Formula & Symmetry & System & Theory & Remark & Result \\
\hline
Mo(110)/ZnAl$_2$O$_4$(001) (spinel type) interface & - & - & ML-r2SCAN+rVV10 & this method failed a lab check & work of separation 1.30 J/m² \\
P213 FeSi(100) on I41/a CaMoO4(101), fit 2 & - & - & ML-r2SCAN+rVV10 with HSE06 band edges & - & valence offset (film less substrate) 3.25 eV \\
melt-quenched amorphous Ta$_{51}$H$_{38}$N$_{11}$ (mass density 1.898 g cm⁻³) & - & - & ML-r2SCAN+rVV10 & a learned potential made the glass & formation energy -0.27 eV/atom \\
LiBa3MoIrO9 & P63mc & (0001) surface & ML-r²SCAN & - & ionization potential 3.28 eV \\
melt-quenched amorphous Sb$_{55}$Ge$_{11}$Te$_{34}$ & - & - & ML-HSE06 & a learned potential made the glass & estimated gap without tail states 1.15 eV \\
Ru/diamond(111) stack & - & - & ML-r²SCAN & - & interface energy 3.90 J/m² \\
junction between LaScO$_3$ and CaSnO$_3$, strained to PbZr$_{0.5}$Hf$_{0.5}$O$_3$ (001) & - & - & an ML model of a dielectric-dependent hybrid with spin–orbit coupling & this method failed a lab check & electron barrier from the first layer into the second -2.47 eV \\
amorphous N0.7Hf0.3O2.35 on GaN & - & - & ML-r2SCAN with hybrid band edges & a learned potential made the glass; this method failed a lab check & electron barrier 2.23 eV \\
Ca$_4$Bi$_2$O$_9$ & P321, trigonal & - & ML-r²SCAN & without LO-TO splitting & top optical phonon 630 cm⁻¹ \\
Ca$_2$Si$_3$Ag$_4$Te$_3$S$_8$ & P4/mmm, tetragonal & (113)-oriented surface & ML-r²SCAN & - & surface energy 0.32 J/m² \\
NaReSiO$_6$ & P312, trigonal & - & ML-r²SCAN & - & bulk modulus 67 GPa \\
Nb$_3$Co & Pm$\bar{3}$n, cubic & - & ML-r2SCAN, from the Fermi surface & - & mean plasma frequency 3.19 eV \\
Sc$_2$Te$_3$ & P$\bar{3}$m1, trigonal & (01$\bar{1}$3)-oriented surface, from the bulk band edges & ML-r2SCAN+rVV10 & - & ionization potential 5.20 eV \\
Pt(111)/MoB(112) (α-MoB type) interface & - & - & ML-r2SCAN+rVV10 & this method failed a lab check & work of separation 4.41 J/m² \\
BaMn2Ag3F18 & P-1 & Ag and Mn on each other's sites, charge: 0 & ML-r²SCAN & - & energy to exchange two nearby atoms 1.69 eV \\
junction between LaLuO$_3$ and Sr$_{0.5}$Pb$_{0.5}$Hf$_{0.75}$Ti$_{0.25}$O$_3$, strained to SrSnO$_3$ (001) & - & - & an ML model of a dielectric-dependent hybrid with spin–orbit coupling & this method failed a lab check & electron barrier from the first layer into the second -2.65 eV \\